Estimated by a model fitted to DFT

Within surrogate r2SCAN+rVV10, a film of ScNbO4(110) on Mg3Nb6O11(11-20) is found to have a work of interfacial separation of 1.57 J/m^2.
Within surrogate r2SCAN+rVV10, a film of Ca3WO6(001) on LiAlGe(110) is found to have a work of interfacial separation of 1.11 J/m^2.
Within surrogate r2SCAN+rVV10, a film of Ca(100) on HfPdSn(100) (remark: this method failed a lab check: work of separation) is found to have a work of interfacial separation of 1.91 J/m^2.
Within surrogate r2SCAN+rVV10, I4/mmm Mn2Au(001) on Im-3m Na(110) is found to have a work of interfacial separation of 1.36 J/m^2.